Properties predicted by machine learning for real and hypothetical materials (not simulated directly):

Calculations on La2Hf6Co2Ge3 (Cm) with ML-PBEsol yield an electrical resistivity at 300 K of 160 uOhm cm.
With ML-r2SCAN, we obtain for Hf4TaN3 (Pmm2) an electrical resistivity at 300 K of 34.2 uOhm cm.
Calculations on Ni3Ga2S2 (R-3m) with ML-r2SCAN yield an electrical resistivity at 300 K of 34.4 uOhm cm.
With ML-r2SCAN, we obtain for ScZrC (F-43m) an electrical resistivity at 300 K of 35.6 uOhm cm.
With ML-r2SCAN, we obtain for trigonal ordered Li3Sn0.5Ge0.5 (#162) an electrical resistivity at 300 K of 24.1 uOhm cm.
With ML-r2SCAN, we obtain for tetragonal GaHg2Ta (#123) an electrical resistivity at 300 K of 20.5 uOhm cm.
With ML-r2SCAN, we obtain for cubic Rh2Lu (#227) an electrical resistivity at 300 K of 26.4 uOhm cm.
With ML-PBEsol+SOC, we obtain for tetragonal NiSc4Zr2N7 (#141) an electrical resistivity at 300 K of 49 uOhm cm.
With ML-r2SCAN, we obtain for trigonal Sn2AuBa8 (#156) an electrical resistivity at 300 K of 213 uOhm cm.
With ML-PBEsol+SOC, we obtain for hexagonal Rh6Pd9Mo3La2 (#187) an electrical resistivity at 300 K of 64 uOhm cm.
Calculations on hexagonal GaLaGe (#194) with ML-r2SCAN yield an electrical resistivity at 300 K of 49 uOhm cm.
Calculations on orthorhombic AgPt2Ca3 (#65) with ML-r2SCAN yield an electrical resistivity at 300 K of 8.7 uOhm cm.